crystal; space group; case; theory; remark; result
Ba₈NiLa₇Si₈ (barium nickel lanthanum silicide); P4/mmm, No. 123; -; ML-DFT (r2SCAN); -; net spin moment 0.01 μB per atom
AgNaHfSe₃ (silver sodium hafnium selenide); P2₁/m, No. 11; -; ML-r²SCAN+rVV10; -; hole DOS effective mass 1.3 m_e
Mg-Ni-In compound MgNiIn₅; P4/mmm, No. 123; -; ML-DFT (r2SCAN); -; reflectivity (650 nm) 77 %
AlCuAs2; P4/nmm; -; ML-DFT (r2SCAN); -; spectral width of the indefinite-permittivity range 0.46 eV
Ni₂CdCuS₄ (nickel cadmium copper sulfide); I4̄2m, No. 121; -; ML-DFT (r2SCAN); -; m* (hole polaron) 1.4 m_e
PdV₄O₉ (palladium vanadium oxide); P4/n, No. 85; -; ML-r²SCAN+U shifted to the HSE06 gap; -; birefringence Δn at long wavelengths 0.20
MgGeGaPt; F-43m; -; ML-DFT (r2SCAN); -; optical dielectric constant (imaginary part, 633 nm) 21
YGa2 on ZnTe(001); -; -; ML-r²SCAN with HSE06 band edges; this method failed a lab check; Schottky barrier Φp 1.0 eV
KNaO (potassium sodium oxide); C2/m, No. 12; -; ML-DFT (r2SCAN); -; Fröhlich electron-phonon coupling parameter for holes 9
Y₇Sb₃Se₆; C2/m, No. 12; -; ML-DFT (r2SCAN); -; cell volume per atom 29 Å^3/atom
I4/mcm Ta2Ni(101) on Fd-3m Ti2C(100); -; -; ML-r²SCAN+rVV10; -; junction contact potential 0.4 eV
LiGaSi₂As₄; I4̄, No. 82; T/K = 300; ML-DFT (r2SCAN); -; κL along c 24 W/m-K
Sr₃MnTiO₇ (strontium manganese titanium oxide); Cmcm, No. 63; -; ML-DFT (r2SCAN); -; energy difference from the first conduction band to the next with the same spin 0.1 eV
La₅SeS₅; C2/m, No. 12; -; ML-r²SCAN+rVV10; -; T_lum (film thickness 10 nm) 84 %
Cr₂AlC(0001)/AlInP₂(112) [zincblende (110)] Schottky contact; -; -; ML-r²SCAN+rVV10 with HSE06 band edges; this method failed a lab check; Schottky barrier Φp 1.4 eV
Co-Ga-Ag compound CoGaAg₂; I4/mmm, No. 139; -; ML-DFT (r2SCAN); -; average sound speed v_avg 2.2 km s⁻¹